Estimates, from a fitted model

ML-estimated elastic constant C11 [gigapascals]
cubic Ni$_{54}$Mn$_{23}$In$_{23}$ (Fm$\bar{3}$m, No. 225) is 141
Tc$_{2}$V$_{3}$ is 410
Au$_{3}$Sc is 190
Mg$_{2}$Y$_{3}$ is 66
Pd$_{0.4}$W$_{0.6}$ is 385
VScTe4 is 73
CoV$_{2}$Ca$_{3}$O$_{9}$ is 151
Hf$_{3}$Ge$_{4}$S$_{11}$ is 50
cubic NiCuCo (Fm$\bar{3}$m, No. 225) is 228
Cu$_{3}$Al$_{4}$Nb$_{2}$Si$_{3}$O$_{20}$ is 206
AuTiY is 145
PdOsF6 is 47.6
CaO$_{0.95}$N$_{0.05}$ is 218
Ga$_{8}$B$_{3}$N$_{11}$ is 400
cubic Mn$_{4}$TmSb$_{12}$ (Im$\bar{3}$, No. 204) is 111
Ni$_{3}$Ge$_{0.9}$Ga$_{0.1}$ is 262
Al$_{2}$Ge$_{3}$O$_{12}$Sr$_{3}$ is 243
Cd$_{2}$Si is 107
AgInZnSe$_{2}$S is 82
Ta3B3RuO14 is 382
Mg3P1.4As0.6 is 99
Fe$_{0.78}$Mn$_{0.22}$ is 194
Ca$_{2.99}$Mg$_{0.01}$Ti$_{3}$Ga$_{0.04}$Fe$_{1.96}$O$_{12}$ is 268
Ne0.9Er0.1 is 7.2
Sr2Fe0.39Mo1.61O6 is 255
Sn$_{12}$Ru$_{4}$La is 171
aluminum vanadate is 253
potassium calcium fluoride is 111
Fe2.925Ca0.077Sr0.0041Mg0.069Al1.9Si3O12 is 303
PbMg$_{0.4}$Nb$_{0.6}$O$_{3}$ is 160
Mg3Rh2Si3O12 is 299
PtLu is 176